Estimates for ideal, clean interfaces

| compound | theory | remark | interfacial work of separation [J/m^2] |
|---|---|---|---|
| Ni3Sn4(100)/K2PtS2(001) interface | surrogate r2SCAN+rVV10 | this method failed a lab check: work of separation | 0.4 |
| Sr2Nb5O9(001)/Bi2O3(010) interface | surrogate r2SCAN+rVV10 | this method failed a lab check: work of separation | 0.8 |
| RbCl(110)/hexagonal BN(0001) interface | surrogate r2SCAN+rVV10 | - | 0.2 |
| TiRu(110)/Pt(111) interface | surrogate r2SCAN+rVV10 | - | 5.7 |
| Pnnm FeSe2(101) on P63/mmc YCuO2(11-20) | surrogate r2SCAN+rVV10 | - | 0.8 |
| Pd(111) on TaN(11−20) (ε-TaN structure) | surrogate r2SCAN+rVV10 | this method has passed no lab check, and failed one on pairs that react | 2.3 |
| BeAl2O4(100)/ZnCN2(100) interface | surrogate r2SCAN+rVV10 | - | 1.6 |
| rhombohedral CuAlO2(01-12)/RbTbS2(0001) interface | surrogate r2SCAN+rVV10 | - | 0.3 |
| Pa-3 PdSb2(110) on P-3m1 TiTe2(0001) | surrogate r2SCAN+rVV10 | - | 0.7 |
| Im-3m Cs(100) on Fm-3m NaBr(100) | surrogate r2SCAN+rVV10 | this method failed a lab check: work of separation | 0.3 |
| Pm-3m ErMg(100) on Pnma LaFeO3(100) | surrogate r2SCAN+rVV10 | this method failed a lab check: work of separation | 2.9 |
| BaAg5(11-21)/V3Ge(100) interface | surrogate r2SCAN+rVV10 | - | 2.1 |
| HfB12(100)/YAg(100) interface | surrogate r2SCAN+rVV10 | - | 4.2 |
| W2B(001)/Au2O3(010) interface | surrogate r2SCAN+rVV10 | this method failed a lab check: work of separation | 6.5 |
| P4/nmm ZrS(001) on Cmmm Nb5B6(010) | surrogate r2SCAN+rVV10 | - | 2.6 |
| Sc(0001) on a GeO2(0001) (quartz type) substrate | surrogate r2SCAN+rVV10 | this method failed a lab check: a work of adhesion's change between two substrates | 3.6 |
| Fe(110) on a SiO2(111) (α-cristobalite type) substrate | surrogate r2SCAN+rVV10 | this method failed a lab check: a work of adhesion's change between two substrates | 1.2 |
| AuZn(110)/Sb2S3(100) interface | surrogate r2SCAN+rVV10 | this method failed a lab check: work of separation | 0.6 |
| Ca(100)/Ta3N5(001) interface | surrogate r2SCAN+rVV10 | this method failed a lab check: work of separation | 2.4 |
| R-3 SbI3(0001) on F-43m AlP(100) | surrogate r2SCAN+rVV10 | - | 0.4 |
| I4/mmm ZrH2(101) on Pnnm InS(010) | surrogate r2SCAN+rVV10 | this method failed a lab check: work of separation | 2.1 |
| Pm-3m HoRh(110) on P42/mnm MgSb2O6(001) | surrogate r2SCAN+rVV10 | this method failed a lab check: work of separation | 3.9 |
| Ga2AsP(100) [zincblende (110)]/cubic GaN(110) interface | surrogate r2SCAN+rVV10 | - | 1.7 |
| tetragonal YSi2(001)/As(0001) interface | surrogate r2SCAN+rVV10 | - | 0.6 |
| P63/mmc Be(10-10) on Pm-3m Fe4N(110) | surrogate r2SCAN+rVV10 | - | 4.1 |
| Ni(001) on a molybdenum disilicide-structured MoSi2(101) substrate | surrogate r2SCAN+rVV10 | this method has passed no lab check, and failed one on pairs that react | 4.4 |
| Pt2Si(101)/Ti2O(10-10) interface | surrogate r2SCAN+rVV10 | - | 4.4 |
| TaSe3(10-1)/FeNi(001) interface | surrogate r2SCAN+rVV10 | - | 1.5 |
| Cu2CdSiTe4(001)/Cs2GeF6(110) interface | surrogate r2SCAN+rVV10 | - | 0.2 |
| P21/c ZnAs2(100) on P-4m2 Si3Ge(110) [diamond structure (100)] | surrogate r2SCAN+rVV10 | - | 1.5 |
| Fm-3m La(111) on P63/mmc PtSn(10-10) | surrogate r2SCAN+rVV10 | - | 2.7 |
| SmRh(110)/YNi2(110) interface | surrogate r2SCAN+rVV10 | - | 3.2 |